Properties predicted by machine learning for real and hypothetical materials:

At the ML-r2SCAN+rVV10 level, non-crystalline 47.3ZnO–21.2Ga₂O₃–20.6SiO₂–10.9ZrO₂ (mol%) (remark: a learned potential made the glass) shows a Young's modulus of 95 GPa.
At the ML-r2SCAN+rVV10 level, non-crystalline 59SiO₂-37SnO₂-4ZrO₂ (mol%) (remark: a learned potential made the glass) shows a Young's modulus of 74 GPa.
According to ML-r2SCAN, a-Fe₆₉Na₁₅Mo₁₆ (remark: a learned potential made the glass; the modulus is about 15% above a fully relaxed glass's) has a Young's modulus of 85 GPa.
According to ML-r2SCAN+rVV10, amorphous C52Si25N23 at 3.157 g/cm³ (remark: a learned potential made the glass) has a Young's modulus of 366 GPa.